K$_2$BiNbO$_6$ [Fm-3m], (210)-oriented surface by ML-DFT (r2SCAN) → IP 5.05 eV
Ba$_9$Bi$_2$Te$_6$ [P2$_1$/c], (110)-oriented surface by ML-r2SCAN+rVV10 → IP 3.46 eV
GeO3 [Pm-3n], (210) surface by ML-DFT (r2SCAN) → IP 7.50 eV
Ba$_2$Pb(VO$_4$)$_2$ [R-3m], (10-11)-oriented surface by ML-DFT (r2SCAN) → IP 5.04 eV
BaTiO3 [P4mm], (210) surface by ML-r2SCAN+rVV10 → IP 5.55 eV
Ag2CdGeS4 [Pmn21], (010) surface by ML-DFT (r2SCAN) → IP 5.65 eV
LaI$_2$Cl [Cmcm], (100)-oriented surface by ML-r2SCAN+rVV10 → IP 6.78 eV
Al2Ge2O7 [P-1], (010) surface by ML-DFT (r2SCAN) → IP 7.79 eV
potassium aluminate [R-3m], (0001)-oriented surface by ML-r2SCAN+rVV10 → IP 1.94 eV
CaNi$_2$Cl$_6$ [Pbcn], (311)-oriented surface by ML-DFT (r2SCAN) → IP 6.89 eV
Cs$_2$KMgInSn$_3$ [P2$_1$2$_1$2$_1$], (210)-oriented surface by ML-DFT (r2SCAN) → IP 2.77 eV
YRuO$_4$ [P2$_1$/c], (11-1)-oriented surface by ML-DFT (r2SCAN) → IP 5.92 eV
Sr$_2$BiSbO$_6$ [R-3], (10-14)-oriented surface by ML-DFT (r2SCAN) → IP 5.45 eV
K$_3$Ca$_2$PaSe$_6$ [C2/m], (001)-oriented surface by ML-r2SCAN+rVV10 → IP 2.96 eV
Ca$_2$Bi$_2$Te$_5$ [P-3m1], (0001)-oriented surface by ML-r2SCAN+rVV10 → IP 5.79 eV
MnGe$_2$O$_4$ [Pnnm], (110)-oriented surface by ML-DFT (r2SCAN) → IP 5.14 eV